Provenance: each value below was estimated by a machine-learned model emulating the named method, and none was calculated or measured. Some random noise has been added.

Estimated interfacial dopant segregation energy for Mo at an interstitial site at the interface between EuSi2 and Si(001) (remark: an idealized interface) (ML-estimated r2SCAN): -3.93 eV.
ML-estimated HSE06 puts the total binding energy (neutral cluster relative to all its separate neutral parts, positive if bound) for a vacancy decorated with two Sn and two Bi on adjacent substitutional sites in germanium at about 3.9 eV.
With exchange and correlation described by ML-estimated HSE06, the interstitial-to-cluster binding energy for one Au atom in an interstitial position bound to a monovacancy with one As substituted in its first shell in germanium (remark: all defects neutral) is 4.34 eV.
For a monovacancy with four B substituted in its first shell in Ge with interstitial Li attached, the interstitial detachment energy (cost of moving the added interstitial far from the cluster, all species neutral) expected from ML-estimated HSE06 is 2.11 eV.
The predicted total vacancy-dopant binding energy for a single Ge4V defect in Si (remark: all defects neutral), using ML-estimated HSE06, is about 1.8 eV.
Note on an interface between Tl and Si(001) containing the W interstitial (remark: an idealized interface): best-site segregation energy (interface minus semiconductor interior) with ML-estimated r2SCAN is -0.6 eV.
With ML-estimated r2SCAN, the best-site segregation energy (interface minus semiconductor interior) for interstitial N placed at the MoN-on-Si(001) interface (remark: an idealized interface) is -1.3 eV.
The predicted relaxed separation work (lower of the values for leaving the impurity on the film or on the substrate) for TiN(001) deposited over 0.39 ML of N on MoB(112) (α-MoB structure) (remark: this method has passed no lab check, and failed one on pairs that react), using ML-estimated r2SCAN+rVV10, is about 2.3 J/m2.
The ML-estimated HSE06 association energy (energy released on pairing, with all species neutral) for an interstitial Pd atom paired with one Hf atom in place of a host Si atom at nearest-neighbour distance in silicon is 0.6 eV.
In the case of an extra Zn atom between lattice sites adjacent to the Nb-on-Si substitution in hafnon, HfSiO4 (remark: all defects neutral), the pair binding energy from ML-estimated HSE06 is -0.3 eV.
